{"compound": "HfMnCa2O6", "space_group": "P21/c, #14", "system": "neutral missing O atom (VO)", "method": "ML-r²SCAN", "change of the net moment by a vacancy [μB]": 0.021}
{"compound": "BaSr4Sc2Pt10", "space_group": "P321", "method": "ML-r²SCAN", "Poisson ratio": 0.342}
{"compound": "S12CuIn3", "space_group": "P4/mmm", "method": "ML-r²SCAN", "reflectance (550 nm) [%]": 20.7}
{"compound": "a-Pb0.61Si0.39O1.39", "method": "ML-r2SCAN with HSE06's shift", "remark": "a learned potential made the glass; this method failed a lab check", "refractive index at 633 nm": 2.043}